Predictions of a model fitted to DFT for materials that may not exist (not calculations):

crystal; symmetry; case; theory; remark; result
Tb2FeSn3; P63/mmc; (10-11) slab; ML-DFT (r2SCAN); -; electron work function 3.84 eV
Pb2Bi2S5; C2; -; ML-r2SCAN+rVV10; -; electron effective mass 0.32 m_0
Al2Ge; P-62m; -; ML-DFT (r2SCAN); -; αV/3 at 300 K 20.7 ppm/K
Y3BiO6; Pnnm; (100) surface; ML-DFT (r2SCAN); -; ionization energy 4.98 eV
Zr3Sc2V3Sb4; Ibam; -; ML-r2SCAN+rVV10; -; E_form -0.71 eV/atom
MnCuOsPt; C2; -; ML-DFT (r2SCAN); -; E_form -0.13 eV/atom
In7LuO12; C2/c; -; ML-DFT (r2SCAN); -; static dielectric constant ε0 12.3
Li7TaO6; P1; at 300 K; ML-DFT (r2SCAN); -; isotopically pure lattice thermal conductivity 3.21 W/(m·K)
Sr3ZnGa; Pm-3m; -; ML-DFT (r2SCAN); -; ωp 3.29 eV
YAgTe2; P-421m; oxygen-for-tellurium substitution (OTe); ML-r2SCAN+rVV10 with HSE06 band edges; further charges may be stable; trap level Et − Ev (0/-1) 1.47 eV
Au5InTe; P4/mmm; (100) slab; ML-DFT (r2SCAN); -; surface formation energy 0.52 J m-2
K9Na3Y2Hf6S22; C2/m; -; ML-G0W0 with spin-orbit coupling; -; estimated bandgap energy 2.89 eV